a-SrSiMgOx (Sr:Si:Mg = 58:24:18) by ML-r2SCAN (remark: a learned potential made the glass) => formation energy -3.10 eV/atom
a-TiSiLaOx (Ti:Si:La = 50:26:24) by ML-r2SCAN (remark: a learned potential made the glass) => formation energy -3.17 eV/atom